| crystal | symmetry | theory | bulk resistivity × electron mean free path [×10⁻¹⁶ Ω m²] |
|---|---|---|---|
| Na$_3$NpSn$_2$S$_6$ (sodium neptunium tin sulfide) | C2/m | ML-r²SCAN+rVV10 | 76 |